These calculated values have been blurred a little, so none is exact

approximate HSE06 hybrid DFT predicts that F on O's site next to a vacancy of Hf in HfSiO4 in I41/amd has a binding energy of the complex (F_O^+1 + V_Hf^-2 → (F_O–V_Hf)^-1, positive means attraction) of 1.87 eV.
approximate HSE06 hybrid DFT gives Sn on Hf's site next to Y on Hf's site in monoclinic HfO2 in P21/c a binding energy of the complex (Sn_Hf^0 + Y_Hf^0 → (Sn_Hf–Y_Hf)^0, positive means attraction) of 0.16 eV.
approximate HSE06 hybrid DFT predicts that C_Ga-Fe_Ga in wurtzite gallium mononitride in P63mc has an ε(+2/+1) − Ev of 0.49 eV.
approximate HSE06 hybrid DFT gives migration of the As interstitial in zincblende boron nitride in F-43m (q=-1) a migration barrier in all three dimensions of 6.86 eV.
approximate HSE06 hybrid DFT gives B on C's site in 3C-SiC in F-43m an ε(+1/0) − Ev of 0.27 eV.
approximate HSE06 hybrid DFT gives C on Si's site next to interstitial O in diamond cubic Si in Fd-3m a binding energy of the complex (neutral defects, positive means attraction) of 0.43 eV.
approximate HSE06 hybrid DFT predicts that C_O-Zn_Al in sapphire (aluminum(III) oxide) has a binding energy of the complex (neutral defects, positive means attraction) of 2.86 eV.